According to ML-r²SCAN+rVV10, GeS2 [P42/nmc, #137] (remark: without LO-TO splitting) has a highest-frequency Γ mode without LO–TO splitting of 461 cm^-1.
According to ML-r²SCAN, ordered Sc2Te2.5S0.5 [P42/mnm, #136] (remark: without LO-TO splitting) has a highest-frequency Γ mode without LO–TO splitting of 297 cm^-1.
At the ML-r²SCAN+U level, BaY2NiO5 [Immm] (remark: without LO-TO splitting) shows a highest-frequency Γ mode without LO–TO splitting of 743 cm^-1.
According to ML-r²SCAN, Sr2CuAlS4 [P21/m] (remark: without LO-TO splitting) has a highest-frequency Γ mode without LO–TO splitting of 465 cm^-1.
According to ML-r²SCAN, InTeS [P21/c, #14] (remark: without LO-TO splitting) has a highest-frequency Γ mode without LO–TO splitting of 301 cm^-1.
At the ML-r²SCAN level, TlGaS2 [R-3m] (remark: without LO-TO splitting) shows a highest-frequency Γ mode without LO–TO splitting of 317 cm^-1.
According to ML-r²SCAN, Co2P [P4/nmm, #129] (remark: without LO-TO splitting) has a highest-frequency Γ mode without LO–TO splitting of 444 cm^-1.
At the ML-r²SCAN+U level, Co2Te2IClO8 [P-31c, #163] (remark: without LO-TO splitting) shows a highest-frequency Γ mode without LO–TO splitting of 810 cm^-1.
At the ML-r²SCAN level, SnLaF5 [C2/c, #15] (remark: without LO-TO splitting) shows a highest-frequency Γ mode without LO–TO splitting of 469 cm^-1.
At the ML-r²SCAN level, Li4As3Ir2Pd9 [P2/c, #13] (remark: without LO-TO splitting) shows a highest-frequency Γ mode without LO–TO splitting of 347 cm^-1.
According to ML-r²SCAN+rVV10, HoNaSe2 [R-3m, #166] (remark: without LO-TO splitting) has a highest-frequency Γ mode without LO–TO splitting of 197 cm^-1.
According to ML-r²SCAN+rVV10, GaIn2Al3Ca2Sr4Se15 [P-1, #2] (remark: without LO-TO splitting) has a highest-frequency Γ mode without LO–TO splitting of 413 cm^-1.
According to ML-HSE, HoGaO3 [P63cm] (remark: without LO-TO splitting) has a highest-frequency Γ mode without LO–TO splitting of 725 cm^-1.
According to ML-r²SCAN, Cu2CdGeSe3P [Cm] (remark: without LO-TO splitting) has a highest-frequency Γ mode without LO–TO splitting of 361 cm^-1.
According to ML-r²SCAN, ReNaRb3K2H6N6 [C2, #5] (remark: without LO-TO splitting) has a highest-frequency Γ mode without LO–TO splitting of 3423 cm^-1.
According to ML-r²SCAN+rVV10, AuCu2CsS2 [C2/m, #12] (remark: without LO-TO splitting) has a highest-frequency Γ mode without LO–TO splitting of 404 cm^-1.
According to ML-r²SCAN+U, NiTi4(VO4)6 [R-3] (remark: without LO-TO splitting) has a highest-frequency Γ mode without LO–TO splitting of 1036 cm^-1.
At the ML-r²SCAN level, Nb3Ca2KO10 [P4/mmm, #123] (remark: without LO-TO splitting) shows a highest-frequency Γ mode without LO–TO splitting of 939 cm^-1.
At the ML-r²SCAN+rVV10 level, RhPdS2O8F6 [P2, #3] (remark: without LO-TO splitting) shows a highest-frequency Γ mode without LO–TO splitting of 1258 cm^-1.
At the ML-r²SCAN+U level, Mg3IrO8B2 [C2/m, #12] (remark: without LO-TO splitting) shows a highest-frequency Γ mode without LO–TO splitting of 1431 cm^-1.
At the ML-r²SCAN level, Sn2La2O7 pyrochlore (remark: without LO-TO splitting) shows a highest-frequency Γ mode without LO–TO splitting of 686 cm^-1.
At the ML-r²SCAN+rVV10 level, Ca2GeSe2O2 [P21/m] (remark: without LO-TO splitting) shows a highest-frequency Γ mode without LO–TO splitting of 708 cm^-1.
At the ML-r²SCAN level, Ca3Ga3N5 [P-1] (remark: without LO-TO splitting) shows a highest-frequency Γ mode without LO–TO splitting of 722 cm^-1.
According to ML-r²SCAN+U, Mo3VFeCaO14 [P3m1, #156] (remark: without LO-TO splitting) has a highest-frequency Γ mode without LO–TO splitting of 1028 cm^-1.